Estimated by a model fitted to DFT

Task: estimate the estimated r²SCAN+rVV10 result for a film of HfMo2 (110) (Fd-3m) on TeO3 (01-12) (R-3c) (remark: this method failed a lab check: work of separation).
Answer: work of separation 7.55 J/m^2

Task: estimate the estimated r²SCAN+rVV10 result for Pm-3m NiAl(110) on I-42d SiO2(100) (remark: this method failed a lab check: work of separation).
Answer: work of separation 2.16 J/m^2

Q: What does estimated r²SCAN+rVV10 give for a film of C (100) (Fd-3m) on RbI (100) (Fm-3m)?
A: The work of separation is 0.34 J/m^2.

Task: estimate the estimated r²SCAN+rVV10 result for a film of Co2MnAl (100) (Fm-3m) on Ti (10-10) (P6_3/mmc).
Answer: work of separation 4.72 J/m^2

Task: estimate the estimated r²SCAN+rVV10 result for a film of Ru (0001) (P6_3/mmc) on PtGe (011) (Pnma).
Answer: work of separation 3.03 J/m^2

Task: estimate the estimated r²SCAN+rVV10 result for a film of Er (10-11) (P6_3/mmc) on TiAl3 (101) (I4/mmm).
Answer: work of separation 2.92 J/m^2

Task: estimate the estimated r²SCAN+rVV10 result for a film of TbMg (110) (Pm-3m) on CoSn (20-21) (P6/mmm).
Answer: work of separation 2.35 J/m^2

Task: estimate the estimated r²SCAN+rVV10 result for R-3m NaScO2(10-14) on Fm-3m CaF2(111).
Answer: work of separation 0.64 J/m^2